- AsCd2I3K2 in P-4m2, No. 115: ML-r2SCAN+rVV10 conduction-band effective mass 0.240 m0
- GaNa3O8P2 in P-1, No. 2: ML-r2SCAN ε∞ 2.44
- O4Pb3Sc3 in P4_2/mmc, No. 131, (201) face: ML-r2SCAN workfunction 3.54 eV
- ZnCdSe (Zn content 68.75%)/CdMgS (Cd content 25%) heterostructure, strained to GaAs (110): ML-HSE06+SOC (remark: this method failed a lab check) conduction-band offset (Cd0.25Mg0.75S minus Zn0.6875Cd0.3125Se) 0.45 eV
- As2AuMg4Pt4Sn2 in P2_1/c, No. 14, neutral Sn vacancy defect (Vac_Sn), Sn-rich: ML-r2SCAN formation energy E_f 2.08 eV
- cubic TiC(100)/tetragonal ZrO2(101) interface: ML-r2SCAN+rVV10 (remark: this method failed a lab check) work of separation W_sep 1.52 J/m²
- VBePd4 in Pmmm: ML-r2SCAN predicted E_gap 0.00 eV
- a-Fe56B36Ti8: ML-r2SCAN (remark: a learned potential made the glass) formation energy relative to the pure elements -0.10 eV/atom